Neural-network predictions for known or invented materials:

| compound | space group | case | method | remark | result |
|---|---|---|---|---|---|
| HfRhSi | Pnma | Hf migration by the vacancy mechanism, path: the easiest | ML-r2SCAN on a learned potential's paths | - | migration barrier 2.85 eV |
| a-As45P30Sb25 | - | - | ML-r2SCAN+rVV10 | a learned potential made the glass | formation energy relative to the pure elements 0.13 eV per atom |
| Fr2S3 | Cmc21 | - | ML-r2SCAN+rVV10 | - | predicted energy band gap 1.58 eV |
| (11-20)-oriented YInTeS surface | R3m | from the bulk band edges | ML-r2SCAN meta-GGA | - | VBM depth below vacuum 3.96 eV |
| La2AuS4 | P21/c | - | ML-r2SCAN meta-GGA | - | high-frequency dielectric constant ε_∞ 7.57 |
| NiPS3 (001)/cubic C (100) heterojunction | - | - | ML-r2SCAN+rVV10 with HSE06 band edges | - | VBO (NiPS3 − C) -0.19 eV |
| Mn2CuAu6 | P42/mnm | (201) surface | ML-r2SCAN meta-GGA | - | γ_surf 1.15 J m-2 |
| YCuO2 | R-3m | point defect F_O | ML-r2SCAN with HSE06 band edges | further charges may be stable | (+1/0) level relative to the valence band maximum 2.58 eV |
| Sc2Te3 | R-3m | - | ML-r2SCAN and r2SCAN+rVV10 | - | ε(0) 19.8 |
| junction between In0.0625Al0.9375P0.9375Sb0.0625 and InAlAs (In content 18.75%), strained to InAs0.25P0.75 (001) | - | - | ML-HSE06 with spin–orbit coupling | this method failed a lab check | CBO (In0.1875Al0.8125As − In0.0625Al0.9375P0.9375Sb0.0625) 0.45 eV |
| (10-10)-oriented VPt2GaNi3O11 surface | P63mc | - | ML-r2SCAN meta-GGA | - | VBM depth below vacuum 5.86 eV |
| (001)-oriented Co3In2S6 surface | I4/mmm | - | ML-r2SCAN meta-GGA | - | γ_surf 0.33 J m-2 |